# Estimates from a network trained on simulations (not first-principles results)

KCa₆SrBi₃Te₃ [R3], (31̄2̄1) slab
functional: ML-r2SCAN+rVV10
specific surface energy: 0.64 J/m2

BaTa₂Si₄O₁₄ [Cmm2]
functional: ML-r2SCAN+rVV10
remark: without LO-TO splitting
highest phonon wavenumber at q = 0 (without LO–TO splitting): 1179 1/cm